Estimates, from a fitted model

For each compound: ML-estimated linear thermal expansion coefficient [10⁻⁶/K]; ML-estimated bulk modulus B [GPa]
LaMgNi2: 14.3 64
BaCdSn: 18.3 34
V1.63Ga2.37: 11.9 130
Tc0.95Zr0.05: 7.3 290
Zn2Ge [Fm-3m, no. 225]: 17.5 72
Yb0.1Al0.9BO3: 5.5 190
Dy3Sb: 11.9 56
Ba2NiN2: 17.7 52
Ag6Te2PdAu2: 18.9 80
Ni6Ag4Ge3O14: 9.1 130
MgInGeF9: 17.4 32
Y3ScO6: 8.5 160
Ti3NbAl2Sb2: 10.9 110
Ni3N2 [Ia-3, no. 206]: 12.2 210
ZnS0.01Se0.99: 7.8 64
Ce0.9Zr0.1C: 8.6 100
Y2Cu: 14.8 53
LaY3GeH16: 14.7 59
AgCu2BrO5: 19.2 50
K4O6: 34.8 31
Mn2NbBrO4: 9.5 80
Hf0.99Sn0.01B5.87 [Pm-3m, no. 221]: 5.1 200
BaIn2SnSe6: 11.4 31
NiSm2O4: 11.6 150
Sb24As136: 14.4 45
SrLaYbSeS3: 11.6 60
Mn2Al25CrFe2: 15.7 100
Cs14NiGe16: 29.7 15
CsBI3Br: 38.6 8
K0.25Ag0.75F: 27.7 50
TeC: 13.9 26
europium hafnate: 7.1 180